ML estimates:

Calculations on Al2NbGa3 (space group Pmma) with ML-DFT-r2SCAN yield a shear modulus of 71 GPa.
Calculations on orthorhombic K2NaCuGeSi3 (space group Pmn21) (temperature: 300) with ML-DFT-r2SCAN yield a mean lattice thermal conductivity with one isotope of each element at 300 K by the Boltzmann equation in r2SCAN of 0.69 W/(m K).
With ML-DFT-r2SCAN, we obtain for rhombohedral Mn3VGe4 (space group R3) a formation energy of -0.10 eV/atom.
With ML-r2SCAN with HSE06 band edges, we obtain for Na on the Be site in tetragonal Be2SiGeAs4 (space group I-4) (at the defect's most favorable μ limit) (remark: further charges may be stable) a formation energy with Fermi level in mid gap of 1.92 eV.
Calculations on orthorhombic MoTi2 (space group Immm) with ML-DFT (LDA) yield a formation energy of -0.05 eV/atom.
With ML-r2SCAN and r2SCAN+rVV10, we obtain for trigonal CsK2NaAg2S2O (space group P-3m1) a static dielectric constant of 7.4.
With ML-DFT-r2SCAN, we obtain for Y4Sc2ZnS5 (space group Ima2) a resistivity at 300 K of 48 μΩ cm.
With an ML model of the study of adsorption in HSE06 (starting from r2SCAN's structures), we obtain for the (011) surface of Ba4Li2O (space group P21/m) an adsorption energy of H by HSE06 of -0.71 eV.
With ML-DFT-r2SCAN, we obtain for Ti2VTe (space group R-3m) a plasma frequency of 2.45 eV.
Calculations on the ZnSe0.8125S0.1875–Mg0.8125Zn0.1875S heterointerface on InP(001) with ML-HSE06 + spin-orbit coupling (remark: this method failed a lab check) yield an electron barrier from the first layer into the second of 0.56 eV.
With ML-DFT-r2SCAN, we obtain for AgGeO2 (space group P2/m) a mean lattice thermal conductivity with one isotope of each element at 300 K by the Boltzmann equation in r2SCAN of 5.0 W/(m K).
With ML-DFT-r2SCAN, we obtain for Ba4Ga3Ge (space group Pmm2) a shear modulus of 14.7 GPa.
Calculations on hexagonal Rb3Ta3AlGaO12 (space group P-62m) with ML-DFT-HSE06 yield an estimated band gap of 4.62 eV.
With ML-HSE06 + spin-orbit coupling, we obtain for the In0.75Al0.25As0.375P0.625–Al0.3125In0.6875As heterointerface on InP(110) (remark: this method failed a lab check) a hole barrier from the first layer into the second of -0.29 eV.
Calculations on the Mg0.8125Cd0.1875S–Al0.1875Ga0.8125P0.5Sb0.5 heterointerface on Ge(110) with ML-HSE06 + spin-orbit coupling (remark: this method failed a lab check) yield an electron barrier from the first layer into the second of -0.10 eV.
With ML-DFT-r2SCAN, we obtain for trigonal Np2BiB2IrPt2 (space group P3m1) a bulk modulus of 130 GPa.
With ML-DFT-r2SCAN, we obtain for the crystalline Ir3Os–a-HfSiO4 interface (remark: a learned potential made the glass; this method failed a lab check) an effective work function of 5.35 eV.
With ML-DFT-r2SCAN, we obtain for triclinic Ga2Mo4CN (space group P-1) a shear modulus of 104 GPa.
With ML-r2SCAN with HSE06 band edges, we obtain for a Ca vacancy in monoclinic Ca5As8 (space group C2/m) (at the defect's most favorable μ limit) (remark: further charges may be stable) a formation energy with Fermi level in mid gap of 1.70 eV.
Calculations on rhombohedral Sc3Ni8Pt (space group R3m) with ML-DFT-r2SCAN yield a shear modulus of 79 GPa.
With ML-DFT-HSE06, we obtain for the Sr self-interstitial in cubic SrSnO3 (space group Pm-3m) (remark: further charges may be stable) a transition level above valence band (+1/0) of 3.29 eV.
Calculations on a-Hf0.71Sc0.24Ta0.05O1.905 with ML-DFT-r2SCAN (remark: a learned potential made the glass) yield a static dielectric constant of 19.7.
Calculations on the (110) surface of KCuBeTe2 (space group I-4m2) with ML-DFT-r2SCAN yield a surface energy of 0.24 J/m2.
Calculations on the monoclinic Ga3ZrO6 (10-2) surface (space group P21/c) with ML-DFT-r2SCAN yield an ionization potential of 6.34 eV.